Approximate values from a learned model for known or invented materials

[ML-r²SCAN with HSE06 band edges] Mg₂ZnP₂ in P3m1, #156, Co on the Mg site (Co_Mg), in the growth that favours it most (remark: further charges may be stable): formation energy with Fermi level in mid gap = 1.09 eV
[ML-r²SCAN with HSE06 band edges] CaCu2Se2 in P-3m1, Se vacancy (remark: further charges may be stable): transition level above valence band (0/-1) = 1.75 eV
[ML-r²SCAN+rVV10 and HSE06] Ni₃Al₂Se₆ in P3̄m1, #164: static dielectric constant = 10.6
[ML-r²SCAN+rVV10] Rb₄PaTlI₅Cl₄ in P1̄, #2: hole mass = 48 m_e
[ML-DFT-HSE06] melt-quenched amorphous Al0.57Si0.23Sr0.2O1.515 (remark: a learned potential made the glass): estimated gap with tail states = 5.27 eV
[ML-r²SCAN+rVV10 with HSE06 band edges] orthorhombic BaTiO₃ (100) on an AlS (0001) [P6₃/mmc] substrate: valence offset (film less substrate) = -0.89 eV
[ML-DFT-HSE06] CaZn₃O₄ (110) in Pmn2₁, #31, from the bulk band edges: ionization energy = 5.99 eV
[ML-DFT-r2SCAN] Li₂ThF₆ in P3̄1m, #162: static dielectric constant = 9.7
[an ML model of a dielectric-dependent hybrid with spin–orbit coupling] β-(AlₓGa₁₋ₓ)₂O₃ (x = 0.125)/β-Al₀.₂₅In₀.₅Ga₁.₂₅O₃ heterojunction on β-Al₁.₅Ga₀.₅O₃(2̄01) (remark: this method failed a lab check): electron barrier from the first layer into the second = -0.38 eV
[ML-r²SCAN+rVV10] Rb6MnTe4 in P63mc: bulk modulus = 15.8 GPa
[ML-DFT-HSE06] Sc₆SbAs₂P₃ in C2/m, #12: estimated band gap = 0.00 eV
[ML-DFT-r2SCAN] DyCrGeO5 in C2/c: formation energy = -2.72 eV/atom
[ML-DFT-r2SCAN] Ti₂GaFe₃Ir₈Ru in P1, #1: shear modulus = 122 GPa
[ML-r²SCAN with HSE06 band edges] Pt₃Zn/InGaAs₂ (001) interface (remark: this method failed a lab check): electron barrier = 0.04 eV
[ML-DFT-r2SCAN] Tl2NpO6 in Pbcn: hole mass = 10.9 m_e
[ML-HSE06 with spin–orbit coupling] GaAs0.8125P0.1875/Cd0.875Mg0.125S on InP(001) (remark: this method failed a lab check): electron barrier from the first layer into the second = -0.16 eV
[ML-r²SCAN+rVV10 with HSE06 band edges] monolayer ZrS2 on Pd(110) (remark: this method failed a lab check): electron barrier = 0.61 eV
[ML-DFT-HSE06] GdBi₂O₄Br in P4/mmm, #123, Sc on the Bi site (Sc_Bi) (remark: further charges may be stable): transition level above valence band (0/-1) = 2.87 eV
[ML-DFT-r2SCAN] NbInAuO4F3 in P-6m2: bulk modulus = 101 GPa
[ML-r²SCAN+rVV10] InSe3 in Cmcm, (010) surface: surface energy = 0.16 J/m2
[ML-r²SCAN+U] Cr₅O₁₂ in Pbcn, #60: mean electron effective mass = 9.5 m_e
[ML-HSE06, on the structure from r²SCANh] Ba₃Ta₅O₁₄N in Pc, #7: electronic permittivity in HSE06 = 4.61
[ML-r²SCAN+rVV10] TiV₂Ni₅Te₄S₂ in P2₁/c, #14: plasma frequency = 1.16 eV
[ML-DFT-HSE06] KNaLa2O4 in P21 (remark: without LO-TO splitting): highest zone-center phonon frequency = 513 cm-1